{"formula": "CrCoMoO₇", "sg": "#160", "xc": "ML-DFT-r2SCAN", "shear modulus [GPa]": 30}
{"formula": "Im3̄m W(100) on top of P6₃/mmc SrAgP(0001)", "xc": "ML-r2SCAN+rVV10", "remark": "this method failed a lab check", "work of separation [J/m²]": 2.3}
{"formula": "Zr₂O₂(TeO₃)", "sg": "#5", "xc": "ML-r2SCAN+rVV10", "remark": "without LO-TO splitting", "highest zone-center phonon [cm-1]": 757}
{"formula": "tin ditelluride", "sg": "#122", "case": "single Sn ↔ Te site swap, charge: 0", "xc": "ML-r2SCAN+rVV10", "energy to exchange two nearby atoms [eV]": 1.7}
{"formula": "a-La–Al–Si–O (24.4 at.% La, 11.8 at.% Al, 3.1 at.% Si and 60.6 at.% O)", "xc": "ML-r2SCAN+rVV10", "remark": "a learned potential made the glass", "Young's modulus [GPa]": 86}
{"formula": "Tl6PbI8", "sg": "R-3", "xc": "ML-r2SCAN+rVV10", "hole mass [m_e]": 1.2}
{"formula": "lutetium niobate", "sg": "#15", "case": "magnesium atom occupying a lutetium lattice site (Mg_Lu)", "xc": "an ML model of the study of a defect (r2SCAN, against HSE06's band edges)", "remark": "further charges may be stable", "defect's formation energy in mid-gap, under the growth that favours it [eV]": 0.6}
{"formula": "P63/mmc Ti2AlC(0001) on Pmn21 Cu3PSe4(110)", "xc": "ML-r2SCAN+rVV10 with HSE06 band edges", "remark": "this method failed a lab check", "electron barrier [eV]": 0.6}